Estimated by a model fitted to DFT

{"formula": "Cmcm ScSi(010) on C2/m Sb2AsS2(20-1)", "xc": "ML-predicted r2SCAN+rVV10", "remark": "this method failed a lab check: work of separation", "work of separation [J/m²]": 1.29}
{"formula": "R-3m SnSb2Te4(0001) on R-3m LaCuO2(11-20)", "xc": "ML-predicted r2SCAN+rVV10", "work of separation [J/m²]": 0.43}
{"formula": "triclinic HfZrO4(101) [baddeleyite (-101)] covered by olivine-type Ca2GeO4(100)", "xc": "ML-predicted r2SCAN+rVV10", "work of separation [J/m²]": 2.06}
{"formula": "hexagonal SrAs(10-10) covered by cubic LaS(100)", "xc": "ML-predicted r2SCAN+rVV10", "remark": "this method failed a lab check: work of separation", "work of separation [J/m²]": 0.99}
{"formula": "Cmcm Pd3S(001) on Pnma TiSi(110)", "xc": "ML-predicted r2SCAN+rVV10", "work of separation [J/m²]": 3.39}
{"formula": "C2/c LaNbO4(22-1) on P-421m BaS3(101)", "xc": "ML-predicted r2SCAN+rVV10", "work of separation [J/m²]": 0.97}
{"formula": "P4/mbm Mo3B2(110) on P4/mmm FePt(101)", "xc": "ML-predicted r2SCAN+rVV10", "work of separation [J/m²]": 4.81}
{"formula": "cubic MgSe(100) covered by tetragonal Sr3Ti2O7(001)", "xc": "ML-predicted r2SCAN+rVV10", "work of separation [J/m²]": 1.22}
{"formula": "rutile RuO2(110) covered by cubic ScSb(100)", "xc": "ML-predicted r2SCAN+rVV10", "work of separation [J/m²]": 2.48}
{"formula": "cubic ZrOS(110) covered by rutile IrO2(100)", "xc": "ML-predicted r2SCAN+rVV10", "remark": "this method failed a lab check: work of separation", "work of separation [J/m²]": 1.97}
{"formula": "Pm-3m ThTe(111) on P4mm BaTiO3(100)", "xc": "ML-predicted r2SCAN+rVV10", "remark": "this method failed a lab check: work of separation", "work of separation [J/m²]": 2.68}
{"formula": "CsCl-type TmTl(110) covered by rhombohedral LaCuO3(11-20)", "xc": "ML-predicted r2SCAN+rVV10", "work of separation [J/m²]": 4.64}
{"formula": "P6/mmm SrPd5(0001) on P4/nmm SmSF(001)", "xc": "ML-predicted r2SCAN+rVV10", "remark": "this method failed a lab check: work of separation", "work of separation [J/m²]": 1.66}
{"formula": "tetragonal Hf2Ge(112) covered by hexagonal Cd(10-10)", "xc": "ML-predicted r2SCAN+rVV10", "work of separation [J/m²]": 2.42}
{"formula": "Ru(0001) on TiB(210) (FeB structure)", "xc": "ML-predicted r2SCAN+rVV10", "remark": "this method has passed no lab check, and failed one on pairs that react", "work of separation [J/m²]": 5.73}
{"formula": "cubic NaCl(110) covered by perovskite CaSnO3(001)", "xc": "ML-predicted r2SCAN+rVV10", "work of separation [J/m²]": 0.94}